Surrogate-model predictions

formula & theory & remark & ideal work of separation (W$_{sep}$) [J/m2] \\
\hline
trigonal HfTe$_{2}$ (0001) covered by hexagonal MgB$_{2}$ (10-10) & surrogate r2SCAN+rVV10 & - & 0.96 \\
tetragonal Cu$_{2}$ZnSnSe$_{4}$ (100) covered by cubic YZn (100) & surrogate r2SCAN+rVV10 & this method failed a lab check: work of separation & 3.05 \\
trigonal Ni$_{2}$In$_{3}$ (01-11) covered by face-centered cubic Au (111) & surrogate r2SCAN+rVV10 & - & 2.14 \\
trigonal Ge$_{2}$Sb$_{2}$Te$_{5}$ (0001) covered by cubic Ir (100) & surrogate r2SCAN+rVV10 & this method failed a lab check: work of separation & 2.14 \\
orthorhombic SrZrO$_{3}$ (001) covered by pyrite CuS$_{2}$ (110) & surrogate r2SCAN+rVV10 & this method failed a lab check: work of separation & 1.27 \\
rhombohedral KLaTe$_{2}$ (0001) covered by bct In (001) & surrogate r2SCAN+rVV10 & this method failed a lab check: work of separation & 0.45 \\
R-3c Zr3O(10-11) on P6/mmm LaZn5(10-10) & surrogate r2SCAN+rVV10 & - & 2.85 \\
B1 LiF (100) covered by β-Co (100) & surrogate r2SCAN+rVV10 & this method failed a lab check: work of separation & 0.25 \\